# Neural-network predictions for materials that may not exist (not simulated directly)

ML-r2SCAN+rVV10 predicts that the cubic indium phosphide (100)/pyrite-type palladium diantimonide (100) interface (remark: this method failed a lab check) has a work of separation of 1.39 J/m².